SnSe(100) [Pnma]/SrS(100) [Fm-3m] junction / ML-r2SCAN+rVV10 (remark: this method failed a lab check) / ideal work of separation (W_sep): 0.5 J m⁻²
Y2Zn2S5 (P-4m2), T/K = 300 / ML-r2SCAN+rVV10 / lattice thermal conductivity κl in the absence of isotopic disorder: 5 W/(m·K)
YVO4 (I41/amd), Ta_{V}, under the most favorable growth conditions for the defect / ML-r2SCAN with HSE06 band edges (remark: further charges may be stable) / formation energy with the Fermi level at midgap: 0.8 eV
SrBi2Ta2O9(110) [Cmc21]/ZnSnF6(01-12) [R-3] junction / ML-r2SCAN+rVV10 with HSE06 band edges / valence band step from ZnSnF6 to SrBi2Ta2O9: 3.2 eV
NiGa2GeO6 (C2/c), T/K = 300 / ML-r2SCAN+U / lattice thermal conductivity κl in the absence of isotopic disorder: 20 W/(m·K)
ullmannite-type BiIrS, F_{S}, under the most favorable growth conditions for the defect / ML-r2SCAN with HSE06 band edges (remark: further charges may be stable) / formation energy with the Fermi level at midgap: 2.0 eV
Ag5Cu3(PO4)4 (C2/c), V_{O}⁰, O-rich growth conditions / ML-r²SCAN / defect formation enthalpy ΔHf: 2.9 eV
NdSI (P21/c), (010) facet, from the bulk band edges / ML-r2SCAN+rVV10 (remark: 4f levels left out) / ionization potential (IP): 6.5 eV
a-Si15Te85 (at.%) / ML-r2SCAN+rVV10 (remark: a learned potential made the glass) / energy of formation ΔEf: 0.1 eV/atom
Ca2Ni2Sn3 (C2/m) / ML-r²SCAN / estimated Eg: 0.0 eV
MgF2 (Fm-3m) / ML-HSE / electronic part of the relative permittivity (εel): 2.0
C7H16AgB11N4 (P-1) / ML-r2SCAN and r2SCAN+rVV10 / low-frequency dielectric constant: 3.9
InAs/AlP0.375Sb0.625 on GaSb(001) / ML-HSE06+SOC (remark: this method failed a lab check) / valence band step from AlP0.375Sb0.625 to InAs: -0.1 eV
Rh2InSe (P4/mmm) / ML-r²SCAN / estimated Eg: 0.0 eV
Al0.9375Ga0.0625As0.5625P0.4375/ZnS0.125Se0.875 on Al0.625Ga0.375P(110) / ML-HSE06+SOC (remark: this method failed a lab check) / valence band step from ZnS0.125Se0.875 to Al0.9375Ga0.0625As0.5625P0.4375: 0.3 eV
SnVO4 (Cmmm), (041) surface / ML-r2SCAN+rVV10 / E_surf: 1.2 J m⁻²